SrLa4Y (space group P4/mmm)
functional: ML-r²SCAN
elastic tensor component C44: 21 GPa

CoCa2BaO5 (space group I4/mcm, #140)
functional: ML-r2SCAN+U
hole density-of-states effective mass: 5 m_0

Cs3KAlCdTe5 (space group P21/m), at 300 K
functional: ML-r²SCAN
percentage contribution of tunneling to thermal conductivity: 33

Rb2B2Se7 (space group C2/c)
functional: ML-r2SCAN+rVV10 and r2SCAN
polaron mass for holes: 2.9 m_0